## Ti3IrRh12 [I4/mmm, tetragonal]
ML-DFT-r2SCAN results
width of hyperbolic range: 0.00 eV

## V2Rh3Cu [Cmmm, orthorhombic]
ML-DFT-r2SCAN results
width of hyperbolic range: 0.00 eV

## SrY4Cu5 [P4/mmm, tetragonal]
ML-DFT-r2SCAN results
width of hyperbolic range: 0.00 eV

## V6TiAl [P4/mmm, tetragonal]
ML-DFT-r2SCAN results
width of hyperbolic range: 0.00 eV

## Ca4Zn19Ag3Te3Rh24 [Pmm2, orthorhombic]
ML-DFT-r2SCAN results
width of hyperbolic range: 0.00 eV

## NbSi2P4 [P63/mmc, hexagonal]
ML-DFT-r2SCAN results
width of hyperbolic range: 0.10 eV

## Ag2As3AuSe3 [Cm]
ML-r2SCAN+rVV10 results
width of hyperbolic range: 0.00 eV

## Er6Cu2Al [Immm, orthorhombic]
ML-DFT-r2SCAN results
width of hyperbolic range: 0.00 eV

## Pd5Pt4Si4 [I4/m, tetragonal]
ML-DFT-r2SCAN results
width of hyperbolic range: 0.00 eV

## TaGa2Cu7Ni7Pd7 [C2]
ML-DFT-r2SCAN results
width of hyperbolic range: 0.00 eV

## ScZr8S16 [P-3m1, trigonal]
ML-r2SCAN+rVV10 results
width of hyperbolic range: 0.26 eV

## La4SnSbNi2 [P2/m, monoclinic]
ML-r2SCAN+rVV10 results
width of hyperbolic range: 0.00 eV

## La2PdIrN [P4/mmm, tetragonal]
ML-DFT-r2SCAN results
width of hyperbolic range: 0.00 eV

## CuPt8Zn2 [C2/m, monoclinic]
ML-DFT-r2SCAN results
width of hyperbolic range: 0.00 eV

## Ag4H [P-421c, tetragonal]
ML-DFT-r2SCAN results
width of hyperbolic range: 0.00 eV

## Ca4Zr2CuAu [I4/mmm, tetragonal]
ML-DFT-r2SCAN results
width of hyperbolic range: 0.00 eV

## AgIn4Sn [Fddd]
ML-DFT-r2SCAN results
width of hyperbolic range: 0.00 eV

## YCu3Al2 [P6/mmm, hexagonal]
ML-DFT-r2SCAN results
width of hyperbolic range: 0.00 eV

## YFe6Co6B6 [R-3m, rhombohedral]
ML-DFT-r2SCAN results
width of hyperbolic range: 0.00 eV

## Zr2AgGa3 [Cm, monoclinic]
ML-DFT-r2SCAN results
width of hyperbolic range: 0.00 eV

## Y2Pt2Ge [C2/c, monoclinic]
ML-DFT-r2SCAN results
width of hyperbolic range: 0.00 eV

## Sc4CoSnSe2 [R3m]
ML-DFT-r2SCAN results
width of hyperbolic range: 0.00 eV

## Sr5Pd2Ag [I4/mcm, tetragonal]
ML-DFT-r2SCAN results
width of hyperbolic range: 0.00 eV

## SrAu3S3 [R-3, rhombohedral]
ML-DFT-r2SCAN results
width of hyperbolic range: 0.23 eV